ML-hybrid DFT (HSE06) predicts that melt-quenched amorphous AlSiLaOx (Al:Si:La = 56:25:19) (remark: a learned potential made the glass) has a predicted gap with tail states of 5.51 eV.

ML-r2SCAN+D3 gives melt-quenched amorphous Si–Te–S (20 at.% Si, 43 at.% Te and 37 at.% S) (remark: a learned potential made the glass) a predicted gap without tail states of 1.46 eV.

ML-hybrid DFT (HSE06) gives amorphous Si65Al35 oxynitride with 24% N (remark: a learned potential made the glass) a predicted gap with tail states of 4.76 eV.

ML-DFT (r2SCAN) gives melt-quenched amorphous Ta-Si-Y-O-N (cation ratio Ta:Si:Y = 47:38:15, N/(N+O) = 0.4) (remark: a learned potential made the glass) a predicted gap with tail states of 2.58 eV.

ML-r2SCAN+D3 predicts that melt-quenched amorphous Ga–Ge–Si–Se (11 at.% Ga, 22 at.% Ge, 4 at.% Si and 63 at.% Se) (remark: a learned potential made the glass) has a predicted gap without tail states of 1.71 eV.

ML-hybrid DFT (HSE06) gives melt-quenched amorphous SiTiTaOx (Si:Ti:Ta = 52:30:18) (remark: a learned potential made the glass) a predicted gap with tail states of 4.64 eV.

ML-hybrid DFT (HSE06) gives melt-quenched amorphous As–Te–Se (35 at.% As, 18 at.% Te and 47 at.% Se) (remark: a learned potential made the glass) a predicted gap without tail states of 1.87 eV.

ML-r2SCAN+D3 gives amorphous As19Ge19Ga24S38 (remark: a learned potential made the glass) a predicted gap without tail states of 1.71 eV.

ML-DFT (r2SCAN) predicts that melt-quenched amorphous Si-Mg-O-N (cation ratio Si:Mg = 63:37, N/(N+O) = 0.11) (remark: a learned potential made the glass) has a predicted gap with tail states of 3.70 eV.

ML-hybrid DFT (HSE06) gives amorphous Mg63Ti33Y4 oxynitride with 20% N (remark: a learned potential made the glass) a predicted gap with tail states of 3.60 eV.

ML-r2SCAN+D3 predicts that melt-quenched amorphous As–Sb–Se–S (27 at.% As, 17 at.% Sb, 11 at.% Se and 45 at.% S) (remark: a learned potential made the glass) has a predicted gap without tail states of 1.81 eV.

ML-hybrid DFT (HSE06) predicts that melt-quenched amorphous Ga–As–Te (40 at.% Ga, 15 at.% As and 45 at.% Te) (remark: a learned potential made the glass) has a predicted gap without tail states of 1.75 eV.

ML-r2SCAN+D3 gives melt-quenched amorphous Ge–Sb–S (26 at.% Ge, 12 at.% Sb and 62 at.% S) (remark: a learned potential made the glass) a predicted gap without tail states of 2.17 eV.

ML-hybrid DFT (HSE06) gives melt-quenched amorphous Ge–Se (12 at.% Ge and 88 at.% Se) (remark: a learned potential made the glass) a predicted gap without tail states of 2.31 eV.

ML-hybrid DFT (HSE06) predicts that melt-quenched amorphous B-Y-O-N (cation ratio B:Y = 92:8, N/(N+O) = 0.1) (remark: a learned potential made the glass) has a predicted gap with tail states of 5.05 eV.

ML-DFT (r2SCAN) predicts that amorphous Sc57Si43 oxide (remark: a learned potential made the glass) has a predicted gap with tail states of 4.28 eV.

ML-r2SCAN+D3 gives melt-quenched amorphous Ga–Te–S (50 at.% Ga, 43 at.% Te and 7 at.% S) (remark: a learned potential made the glass) a predicted gap without tail states of 1.54 eV.

ML-DFT (r2SCAN) gives melt-quenched amorphous Si-Y-Al-O-N (cation ratio Si:Y:Al = 62:29:9, N/(N+O) = 0.16) (remark: a learned potential made the glass) a predicted gap with tail states of 3.89 eV.

ML-DFT (r2SCAN) predicts that melt-quenched amorphous Ge-Y-Al-O-N (cation ratio Ge:Y:Al = 46:46:8, N/(N+O) = 0.05) (remark: a learned potential made the glass) has a predicted gap with tail states of 3.64 eV.

ML-r2SCAN+D3 gives melt-quenched amorphous Si–As–Te–Se (8 at.% Si, 13 at.% As, 27 at.% Te and 52 at.% Se) (remark: a learned potential made the glass) a predicted gap without tail states of 1.37 eV.

ML-DFT (r2SCAN) predicts that amorphous S83Ti17 oxide (remark: a learned potential made the glass) has a predicted gap with tail states of 2.73 eV.

ML-r2SCAN+D3 predicts that amorphous Si13Se87 (remark: a learned potential made the glass) has a predicted gap without tail states of 1.79 eV.

ML-hybrid DFT (HSE06) gives melt-quenched amorphous Ge–As–Te–S (22 at.% Ge, 31 at.% As, 8 at.% Te and 39 at.% S) (remark: a learned potential made the glass) a predicted gap without tail states of 2.06 eV.

ML-hybrid DFT (HSE06) gives melt-quenched amorphous Si–As–Se–S (9 at.% Si, 6 at.% As, 59 at.% Se and 26 at.% S) (remark: a learned potential made the glass) a predicted gap without tail states of 2.53 eV.

ML-DFT (r2SCAN) predicts that melt-quenched amorphous Al-Si-Y-O-N (cation ratio Al:Si:Y = 47:35:18, N/(N+O) = 0.16) (remark: a learned potential made the glass) has a predicted gap with tail states of 3.68 eV.

ML-hybrid DFT (HSE06) gives amorphous As92Ti8 oxide (remark: a learned potential made the glass) a predicted gap with tail states of 4.35 eV.

ML-hybrid DFT (HSE06) gives amorphous Ta60Sb28Y12 oxynitride with 40% N (remark: a learned potential made the glass) a predicted gap with tail states of 3.04 eV.

ML-r2SCAN+D3 gives melt-quenched amorphous Ge–Si–Sb–Se (5 at.% Ge, 4 at.% Si, 29 at.% Sb and 62 at.% Se) (remark: a learned potential made the glass) a predicted gap without tail states of 1.63 eV.

ML-hybrid DFT (HSE06) predicts that melt-quenched amorphous Ge–Sb–Te–S (21 at.% Ge, 25 at.% Sb, 39 at.% Te and 15 at.% S) (remark: a learned potential made the glass) has a predicted gap without tail states of 1.39 eV.

ML-hybrid DFT (HSE06) gives melt-quenched amorphous Si-Mg-O-N (cation ratio Si:Mg = 71:29, N/(N+O) = 0.1) (remark: a learned potential made the glass) a predicted gap with tail states of 4.80 eV.

ML-DFT (r2SCAN) predicts that melt-quenched amorphous silicon tantalum titanium oxide (Ta/(Si+Ta+Ti) = 0.18, Ti/(Si+Ta+Ti) = 0.06) (remark: a learned potential made the glass) has a predicted gap with tail states of 3.99 eV.

ML-DFT (r2SCAN) predicts that amorphous Si64Sc36 oxynitride with 5% N (remark: a learned potential made the glass) has a predicted gap with tail states of 3.80 eV.